Surrogate-model predictions

[estimated HSE] beta-gallium oxide (space group #12), C-K pair (C_i–K_Ga) (remark: shallow levels aren't counted): (0/-1) level relative to the valence band maximum = 3.39 eV
[ML-estimated HSE] HZO (space group #7), O-Lu pair (O_Zr–Lu_Hf), ordered alloy: binding energy (isolated defects minus complex) for (Lu_Hf-O_Zr)• formed from Lu_Hf′ + O_Zr•• = 0.87 eV
[ML-r²SCAN] monoclinic hafnium oxide, Sr interstitial migration, doubly positive: migration barrier = 2.35 eV
[ML-predicted HSE] zinc-blende aluminum arsenide, Se-Be pair (Se_As–Be_Al): binding energy (isolated defects minus complex) for (Be_Al-Se_As)× formed from Be_Al′ + Se_As• = 0.6 eV